Estimated by a model fitted to DFT

[ML-predicted r2SCAN+rVV10] Al(110) [Fm3̄m] with a Zr(101̄0) [P6₃/mmc] overlayer: work of separation per unit area = 3.26 J/m^2
[ML-predicted r2SCAN+rVV10] P6/mmm MgB2(0001) on P4/nmm WO3(001) (remark: this method failed a lab check: work of separation): work of separation per unit area = 1.76 J/m^2
[ML-predicted r2SCAN+rVV10] CoGe₂(110) [Cmce] with a MnSb(101̄0) [P6₃/mmc] overlayer: work of separation per unit area = 2.13 J/m^2
[ML-predicted r2SCAN+rVV10] HfO₂(101̄) [P2₁/c] with a Zr₂Ni(101) [I4/mcm] overlayer (remark: this method failed a lab check: work of separation): work of separation per unit area = 2.1 J/m^2
[ML-predicted r2SCAN+rVV10] Ga₂Te₅(100) [I4/m] with a Cu₂HgSiSe₄(010) [Pmn2₁] overlayer: work of separation per unit area = 0.3 J/m^2
[ML-predicted r2SCAN+rVV10] Mg₂PN₃(100) [Cmc2₁] with an In(110) [I4/mmm] overlayer (remark: this method failed a lab check: work of separation): work of separation per unit area = 0.72 J/m^2
[ML-predicted r2SCAN+rVV10] YPtSb(110) [F4̄3m] with a Ti₅Si₄(001) [P4₁2₁2] overlayer (remark: this method failed a lab check: work of separation): work of separation per unit area = 2.32 J/m^2
[ML-predicted r2SCAN+rVV10] Sn(100)/LaGaO₃(010) (orthorhombic perovskite type) interface (remark: this method failed a lab check: a work of adhesion's change between two substrates): interface separation energy = 1.37 J/m^2
[ML-predicted r2SCAN+rVV10] P63/mmc Zn(0001) on Pm-3n V3Si(100): work of separation per unit area = 2.96 J/m^2
[ML-predicted r2SCAN+rVV10] Ni₃Se₂(101̄1) [R32] with a TaSb₂(201̄) [C2/m] overlayer: work of separation per unit area = 0.94 J/m^2
[ML-predicted r2SCAN+rVV10] I4/mmm SrGa4(112) on P42/mnm MnO2(100) (remark: this method failed a lab check: work of separation): work of separation per unit area = 1.71 J/m^2
[ML-predicted r2SCAN+rVV10] CuZn(110)/YF₃(010) (β-YF3 type) interface (remark: this method failed a lab check: a work of adhesion's change between two substrates): interface separation energy = 0.32 J/m^2
[ML-predicted r2SCAN+rVV10] Pm-3m Cu3Au(111) on I41/amd YVO4(110) (remark: this method failed a lab check: work of separation): work of separation per unit area = 0.73 J/m^2
[ML-predicted r2SCAN+rVV10] VNi₃(001) [I4/mmm] with an YGe(111) [Cmcm] overlayer: work of separation per unit area = 3.22 J/m^2
[ML-predicted r2SCAN+rVV10] Ibam V6Si5(110) on Fd-3m Si(110) (remark: this method failed a lab check: work of separation): work of separation per unit area = 3.13 J/m^2
[ML-predicted r2SCAN+rVV10] NiMnSb(110) [F4̄3m] with a TiN(100) [Fm3̄m] overlayer: work of separation per unit area = 1.71 J/m^2
[ML-predicted r2SCAN+rVV10] Pnma Ni2Si(101) on I4/m Ti5Se4(110): work of separation per unit area = 1.88 J/m^2
[ML-predicted r2SCAN+rVV10] Ba₃As₁₄(010) [P2₁/c] with a Ni₃Ge(110) [Pm3̄m] overlayer (remark: this method failed a lab check: work of separation): work of separation per unit area = 2.6 J/m^2
[ML-predicted r2SCAN+rVV10] In(001) [I4/mmm] with a TiO(201̄) [C2/m] overlayer: work of separation per unit area = 1.52 J/m^2
[ML-predicted r2SCAN+rVV10] GaF₃(112̄0) [R3̄c] with an Y₂C(0001) [R3̄m] overlayer (remark: this method failed a lab check: work of separation): work of separation per unit area = 3.7 J/m^2
[ML-predicted r2SCAN+rVV10] Ce(001) on Al-ended Ta2AlC(0001) (211 MAX structure) (remark: this method has passed no lab check, and failed one on pairs that react): interface separation energy = 2.73 J/m^2
[ML-predicted r2SCAN+rVV10] LaTaO₄(100) [P2₁/c] with a Zr(0001) [P6₃/mmc] overlayer (remark: this method failed a lab check: work of separation): work of separation per unit area = 1.6 J/m^2
[ML-predicted r2SCAN+rVV10] Ce(001) on Li2O(110) (antifluorite structure) (remark: this method failed a lab check: a work of adhesion's change between two substrates): interface separation energy = 1.16 J/m^2
[ML-predicted r2SCAN+rVV10] ZnGeAs₂(110) [I4̄2d] with a Pd(100) [Fm3̄m] overlayer (remark: this method failed a lab check: work of separation): work of separation per unit area = 3.02 J/m^2